Estimates, from a fitted model

Similarly, the ML-estimated static dielectric constant ε_s of RuCoGa6 is 41.1.
yeah TaPdFeO6 has an ML-estimated zero-frequency dielectric constant of 57
Cs0.75Rb0.25F's ML-estimated static dielectric constant is 6.3.
As a reference point, Ca2LaNbO6 has an ML-estimated static dielectric constant of 28.3.
The ML-estimated static relative permittivity associated with Ba1.92Nd0.04Ce0.04Mg0.95Co0.05Ge2O7 is 8.4.